# A fitted model's guesses for possibly hypothetical materials (not first-principles results)

[ML-DFT-r2SCAN] Mg₂AlVN₄ (Pmn2₁): electronic permittivity = 5.39
[ML-DFT-r2SCAN] Mn16TcTe16Ru (Fm-3m), Mn and Ru on each other's sites, charge: 0: energy to exchange two nearby atoms = 0.75 eV
[ML-DFT-r2SCAN] Sc3Cd2InBiO10 (C2/c): hole mass = 5.0 m_e
[ML-r2SCAN+U] Mn₂ZnTeO₆ (Fd3̄m): estimated band gap = 1.33 eV